Machine-learning estimates, not calculations

| compound | symmetry | system | method | binding energy evaluated at the conduction band's bottom [eV] |
|---|---|---|---|---|
| o-HfO2 | Pca21 | Be on Hf's site next to In on Hf's site | surrogate HSE06 | -0.07 |